Gd(OH)S (Pnma, no. 62) was studied in ML-HSE06, where its estimated electronic band gap equals 3.78 eV.
Ca₂₃SnSi₄O₃₂ (Amm2, no. 38) was studied in ML-HSE06, where its estimated electronic band gap equals 3.39 eV.
Y₄GaSe₃ (Cmmm, no. 65) was studied in ML-HSE06, where its estimated electronic band gap equals 0.00 eV.
Na₂RhF₆ (P3̄1m, no. 162) was studied in ML-HSE06, where its estimated electronic band gap equals 2.28 eV.
Cu₇AlN₈ (P3m1, no. 156) was studied in ML-G0W0 with spin-orbit coupling, where its estimated electronic band gap equals 0.73 eV.
Within ML-DD-RSH-CAM with spin-orbit coupling, Er2HfS5 (Pbam) (remark: 4f levels left out) is found to have an estimated electronic band gap of 1.53 eV.
Na4CrO4 (P-1) was studied in ML-HSE06, where its estimated electronic band gap equals 3.17 eV.
Within ML-HSE06, Ra₂SrF₆ (Immm, no. 71) is found to have an estimated electronic band gap of 8.20 eV.
LuAgF₄ (I4₁md, no. 109) was studied in ML-HSE06, where its estimated electronic band gap equals 4.29 eV.
Within ML-HSE06, Pb₂₆HgS₂₇ (Fm3̄m, no. 225) is found to have an estimated electronic band gap of 0.80 eV.
Within ML-HSE06, C₂₄H₁₆Cl₂CuN₂O₄ (P1̄, no. 2) is found to have an estimated electronic band gap of 3.00 eV.
Within ML-HSE06, CaNi2Zn9 (R-3) is found to have an estimated electronic band gap of 0.00 eV.
Cs₃Ag₂F₆ (C2/c, no. 15) was studied in ML-HSE06, where its estimated electronic band gap equals 1.44 eV.
Within ML-HSE06, La₉MnFe₂₄Rh₂ (R3m, no. 160) is found to have an estimated electronic band gap of 0.00 eV.
Within ML-DD-r2SCANH with spin-orbit coupling, Li₃La₇In₂₄BiN₃₃ (P6₃22, no. 182) is found to have an estimated electronic band gap of 1.21 eV.
NH4(HF)4F (I41/a) was studied in ML-HSE06, where its estimated electronic band gap equals 9.82 eV.
NaSr₄GeSe₄ (P6₃/mmc, no. 194) was studied in ML-G0W0 with spin-orbit coupling, where its estimated electronic band gap equals 1.71 eV.
Within ML-HSEsol, V₃Si₆Te₆Se₈ (Pnma, no. 62) is found to have an estimated electronic band gap of 1.01 eV.
Cs₅Co₂Au₃O₁₀ (Cmcm, no. 63) was studied in ML-HSE06, where its estimated electronic band gap equals 3.18 eV.
double perovskite Cs₂AgFeBr₆ was studied in ML-HSE06, where its estimated electronic band gap equals 1.55 eV.
Within ML-HSE06, Al2VS3 (P21/m) is found to have an estimated electronic band gap of 1.48 eV.
Within ML-HSE06, Ag₃AuSe₂ (I4̄m2, no. 119) is found to have an estimated electronic band gap of 0.53 eV.
Within ML-HSE06, YBiO₂F₂ (C222₁, no. 20) is found to have an estimated electronic band gap of 4.47 eV.
Ba₂CaAl₂O₆ (P1, no. 1) was studied in ML-HSE06, where its estimated electronic band gap equals 5.23 eV.